According to ML-r2SCAN, BaCaSnTeO6 in R3m has a Young's modulus of 137 GPa. According to ML-r2SCAN, FeSeS in Pmn2_1, #31 has a largest longitudinal e of 0.17 C/m².